Surrogate-model predictions for materials that may not exist (not calculations).

With ML-r2SCAN, we obtain for CsSc5S8 (space group I4/m) a hole mass of 0.86 m0.

Calculations on NiMgPbO$_{4}$ (space group Imma) with ML-r2SCAN+rVV10, averaged at 300 K yield an average hole effective mass of 2.19 m0.

With ML-r2SCAN, we obtain for MgH$_{4}$C$_{4}$O$_{6}$ (space group C2/c) a hole mass of 5.0 m0.

Calculations on CoUI$_{3}$BrCl (space group I2$_{1}$2$_{1}$2$_{1}$) with ML-r2SCAN+rVV10 yield a hole mass of 8.4 m0.

Calculations on GaV$_{2}$MnK$_{3}$O$_{9}$ (space group P$\bar{1}$) with ML-r2SCAN yield a hole mass of 22.6 m0.

Calculations on MoVKO$_{6}$ (space group R3m) with ML-r2SCAN+rVV10 yield a hole mass of 3.00 m0.

With ML-r2SCAN+U, we obtain for CrZn$_{6}$O$_{8}$ (space group Pm$\bar{3}$) a hole mass of 3.18 m0.

With ML-r2SCAN, we obtain for C$_{15}$H$_{10}$Br$_{2}$O (space group P$\bar{1}$) a hole mass of 7.2 m0.

Calculations on VCu$_{3}$Ba$_{2}$S$_{6}$ (space group C2/c) with ML-r2SCAN yield a hole mass of 1.68 m0.

With ML-r2SCAN+U, we obtain for Ni$_{2}$VO$_{7}$P (space group Cm) a hole mass of 3.9 m0.

Calculations on VGa$_{4}$LiO$_{8}$ (space group C2/m) with ML-r2SCAN+U yield a hole mass of 15.0 m0.

With ML-r2SCAN+U, we obtain for ordered Zn$_{0.5}$Hg$_{0.5}$InF$_{3}$ (space group Fm$\bar{3}$m) a hole mass of 1.54 m0.